# Neural-network predictions for known or invented materials (not first-principles results)

Task: estimate the ML-r²SCAN+rVV10 shifted to the HSE06 gap result for C₆H₁₂N₄OCr (P-1).
Answer: direct absorption coefficient at 589 nm 0 per μm

Task: estimate the ML-r²SCAN+rVV10 with HSE06 band edges result for Im-3m Li(100) on I-4 ZnGa2Te4(100) (remark: this method failed a lab check).
Answer: p-type Schottky barrier height 1.0 eV

Q: What does ML-r²SCAN+rVV10 give for AsTlZn (P4/nmm)?
A: The calculated density is 8.1 g/cm³.

Q: What does ML-r2SCAN meta-GGA give for CrRu₅Si₆ (Immm)?
A: The largest sphere-integrated spin magnetic moment is 1.7 μ_B.